These calculated values have been blurred a little, so none is exact

When Ge migration by the interstitial mechanism in Ga2O3 (C2/m) (β-phase, charge +4) is calculated with approximate r2SCAN meta-GGA (remark: In r2SCAN a form with the displaced host atom further from the guest, or the host further rearranged, lies up to 0.1 eV below the lowest compact form), the migration energy along [0 0 1] is 0.72 eV.
When interstitial Ar (Ar_i) diffusion in hafnium zirconate (Pc) (ordered ferroelectric, neutral) is calculated with approximate r2SCAN meta-GGA (remark: r2SCAN's barrier changed by -0.35 eV from the smaller supercell to the larger, so it may not be converged in the cell's size), the migration energy along [0 0 1] is 1.72 eV.
We ran approximate r2SCAN meta-GGA on vacancy-mediated B diffusion on the Si sublattice in nickel monosilicide (Pnma) (orthorhombic) and found that its migration energy along [0 1 0] is 1.3 eV.
When interstitial Br (Br_i) diffusion in scandium sesquioxide (Ia-3) (bixbyite, +1 charge state) is calculated with approximate r2SCAN meta-GGA, the barrier to long-range migration in three dimensions is 1.69 eV.
We ran approximate r2SCAN meta-GGA on interstitial B (B_i) diffusion in gallium monoarsenide (-1 charge state) and found that its barrier to long-range migration in three dimensions is 1.02 eV.
When interstitial P (P_i) diffusion in tin(IV) oxide (P4_2/mnm) (rutile, +5 charge state) is calculated with approximate HSE06 hybrid DFT (remark: r2SCAN's barrier changed by +0.60 eV from the smaller supercell to the larger, so it may not be converged in the cell's size), the migration energy along [0 0 1] is 1.44 eV.
When interstitial Ta (Ta_i) diffusion in germanium(IV) oxide (P3_121) (α-quartz, +5 charge state) is calculated with approximate HSE06 hybrid DFT (remark: r2SCAN's barrier changed by +0.38 eV from the smaller supercell to the larger, so it may not be converged in the cell's size), the barrier to long-range migration in three dimensions is 1.96 eV.
When Br migration by the interstitial mechanism in HfSiO4 (I41/amd) (zircon-type, charge -1) is calculated with approximate r2SCAN meta-GGA (remark: In r2SCAN a form with the displaced host atom further from the guest, or the host further rearranged, lies up to 1.1 eV below the lowest compact form), the migration energy along [0 0 1] is 0.03 eV.
When interstitial Zn (Zn_i) diffusion in zirconium(IV) oxide (P2_1/c) (monoclinic, neutral) is calculated with approximate r2SCAN meta-GGA, the migration energy along at least the [0 1 0] direction is 2.46 eV.
We ran approximate r2SCAN meta-GGA on interstitial Cr (Cr_i) diffusion in magnesium monoxide (+3 charge state, unpaired electrons: 3) (remark: 1 of the search's elastic bands or relaxations gave no result, which could hide a lower path; In r2SCAN a form with the displaced host atom further from the guest, or the host further rearranged, lies up to 0.8 eV below the lowest compact form) and found that its barrier to long-range migration in three dimensions is 2.3 eV.
We ran approximate r2SCAN meta-GGA on interstitial P (P_i) diffusion in germanium (+1 charge state) and found that its barrier to long-range migration in three dimensions is 0.59 eV.
When interstitial S (S_i) diffusion in boron nitride (P6_3/mmc) (hexagonal, neutral) is calculated with approximate r2SCAN meta-GGA, the (0 0 1) in-plane migration barrier is 0.36 eV.
When vacancy-mediated Ta diffusion on the Ti sublattice in titanium(IV) oxide (P4_2/mnm) (rutile, -3 charge state) is calculated with approximate HSE06 hybrid DFT, the migration energy along [0 0 1] is 2.67 eV.